# Machine-learning estimates (not simulated directly)

With ML-r²SCAN, we obtain for the (130) face of tin magnesium oxide (Sn$_{3}$MgO) (Cmcm) an energy of chlorine adsorption with the regularized-restored SCAN (r²SCAN) functional of -1.60 eV. Calculations on the (231) face of Tb-Th-Ni compound TbThNi$_{2}$ (Amm2) with ML-r²SCAN yield an energy of fluorine adsorption with the regularized-restored SCAN (r²SCAN) functional of -2.82 eV. With ML-r²SCAN, we obtain for the HgAlSbTe (0001) surface (R3m) a H$_{2}$O adsorption energy (r2SCAN) of -0.49 eV. With an ML model of the study of adsorption in HSE06+D4 (starting from r²SCAN's structures), we obtain for the (010) face of La-Ni-Al compound La$_{3}$Ni$_{3}$Al (Cmcm) a HSE06-D4 E$_{ad}$ of O of -2.49 eV. With ML-r²SCAN, we obtain for the (010) face of Rh-Pd-Sn compound RhPd$_{3}$Sn$_{2}$ (Pmc2$_{1}$) an energy of nitrogen adsorption with the regularized-restored SCAN (r²SCAN) functional of 1.28 eV. With an ML model of the study of adsorption in HSE06 (starting from r²SCAN's structures), we obtain for the (100) face of zirconium boride (ZrB) (Fm$\bar{3}$m) a ΔE$_{ads}$(CO) at the HSE06 level of -2.79 eV. With an ML model of the study of adsorption in HSE06 (starting from r²SCAN's structures), we obtain for the (01$\bar{1}$8) face of hafnium niobium carbide (HfNb$_{3}$C$_{4}$) (R$\bar{3}$m) a HSE06 ΔE$_{ads}$(H) of -0.12 eV. With ML-RPBE, we obtain for the (110) surface of Ta4C3 (P4122) a RPBE-calculated hydrogen adsorption energy ΔE_H* of -0.82 eV. Calculations on the (001) surface of Pt3Ga8 (P4/mmm) with an ML model of the study of adsorption in HSE06 (starting from r²SCAN's structures) yield a HSE06 ΔE$_{ads}$(H) of -0.06 eV. Calculations on the Cu$_{2}$CdGeSe$_{3}$S (010) surface (Cm) with ML-RPBE yield an E$_{ads}$ of OOH (RPBE) of 3.84 eV. Calculations on the (101) face of Gd-Al-Fe-Co compound Gd$_{2}$Al$_{5}$Fe$_{2}$Co$_{10}$ (P2$_{1}$) with ML-RPBE yield a RPBE-calculated carbon adsorption energy ΔE_C* of 1.50 eV. With ML-r²SCAN, we obtain for the CuGeSiSe (0001) surface (R3m) an energy of fluorine adsorption with the regularized-restored SCAN (r²SCAN) functional of -0.16 eV.